Machine-learning estimates, not calculations

bixbyite indium(III) oxide, diffusion of the Na_In-V_In complex, 5- charge state
functional: estimated HSE06
migration barrier: 1.87 eV

Pt (platinum), diffusion of the Sn_Pt-V_Pt complex
functional: ML-predicted r2SCAN
migration barrier: 1.31 eV

rhombohedral lithium tantalate, indium hopping between interstitial positions, 3+ charge state
functional: estimated HSE06
migration barrier: 2.35 eV

AlN (aluminum nitride), palladium hopping between interstitial positions, 2+ charge state
functional: ML-predicted HSE06
migration barrier: 1.58 eV

Nb (niobium), diffusion of the In_Nb-V_Nb complex
functional: surrogate r2SCAN
migration barrier: 1.02 eV

rutile tin dioxide, diffusion of the S_O-V_O complex, neutral charge state
functional: ML-HSE06
migration barrier: 3.22 eV

GaP (gallium phosphide), antimony hopping between interstitial positions, 1+ charge state
functional: ML-predicted HSE06
migration barrier: 0.91 eV

GeO2 (P42/mnm), Fe migration by the vacancy mechanism, rutile, on Ge's site, paired with a vacancy of Ge, charge -5
functional: surrogate r2SCAN
migration barrier: 2.5 eV

HfSiO4 (I41/amd), Mn migration by the interstitial mechanism, zircon-type, charge 0
functional: ML-predicted HSE06
migration barrier: 0.56 eV

MgO (magnesium oxide), diffusion of the Sb_Mg-V_Mg complex, 1+ charge state
functional: ML-estimated HSE06
migration barrier: 3.27 eV

CdTe (cadmium telluride), silicon hopping between interstitial positions, neutral charge state
functional: ML-predicted r2SCAN
migration barrier: 0.57 eV

α-quartz silica, diffusion of the N_O-V_O complex, 3+ charge state
functional: ML-predicted r2SCAN
migration barrier: 3.24 eV

bixbyite yttria, titanium hopping between interstitial positions, neutral charge state
functional: ML-predicted HSE06
migration barrier: 1.6 eV

4H-silicon carbide, vanadium hopping between interstitial positions, 3+ charge state
functional: ML-r2SCAN
migration barrier: 2.79 eV

Ge (germanium), diffusion of the Re_Ge-V_Ge complex, 1- charge state
functional: estimated HSE06
migration barrier: 1.91 eV

β-gallium(III) oxide, diffusion of the Cd_Ga-V_Ga complex, 3- charge state
functional: surrogate r2SCAN
migration barrier: 2.02 eV

rhombohedral LAO, iodine hopping between interstitial positions, 1- charge state
functional: ML-estimated r2SCAN
migration barrier: 1.2 eV

bixbyite scandia, tantalum hopping between interstitial positions, 3+ charge state
functional: ML-r2SCAN
migration barrier: 2.16 eV

Si3N4 (P63/m), Pd migration by the interstitial mechanism, β-phase, charge +1
functional: estimated HSE06
migration barrier: 0.22 eV

GaSb (gallium antimonide), tungsten hopping between interstitial positions, neutral charge state
functional: estimated r2SCAN
migration barrier: 1.07 eV

rhombohedral yttrium oxyfluoride, hafnium hopping between interstitial positions, 4+ charge state
functional: estimated r2SCAN
migration barrier: 2.4 eV

ZnO (zinc oxide), ruthenium hopping between interstitial positions, 4+ charge state
functional: estimated HSE06
migration barrier: 1.53 eV

Si2N2O (Cmc21), vanadium migration by the interstitial mechanism, orthorhombic, charge +3
functional: ML-r2SCAN
migration barrier: 0.87 eV

rock-salt titanium carbide, diffusion of the Bi_C-V_C complex
functional: ML-r2SCAN
migration barrier: 4.99 eV

TiN (titanium nitride), diffusion of the As_Ti-V_Ti complex
functional: ML-estimated r2SCAN
migration barrier: 3.44 eV

ordered zinc-blende SiGe, vanadium hopping between interstitial positions, 1+ charge state
functional: ML-predicted r2SCAN
migration barrier: 1.08 eV

θ-aluminum oxide, fluorine hopping between interstitial positions, 1+ charge state
functional: ML-r2SCAN
migration barrier: 1.35 eV

BeO (P63mc), Hf migration by the interstitial mechanism, wurtzite, charge +4
functional: ML-estimated r2SCAN
migration barrier: 2.71 eV

monoclinic zirconium dioxide, tungsten hopping between interstitial positions, 3+ charge state
functional: ML-estimated r2SCAN
migration barrier: 2.68 eV

cuprite copper(I) oxide, zirconium hopping between interstitial positions, 2+ charge state
functional: ML-r2SCAN
migration barrier: 0.69 eV

hexagonal lanthana, diffusion of the As_O-V_O complex, 1- charge state
functional: surrogate HSE06
migration barrier: 2.18 eV

HfO2 (P21/c), Te migration by the vacancy mechanism, monoclinic, on O's site, paired with a vacancy of O, charge 0
functional: estimated HSE06
migration barrier: 3.41 eV